Estimated by a model fitted to DFT

ML-r²SCAN+rVV10 predicts that tetragonal Cr5B3 (101)/B2 NdHg (100) has a work per unit area to separate the interface into two free surfaces of 3.7 J m-2.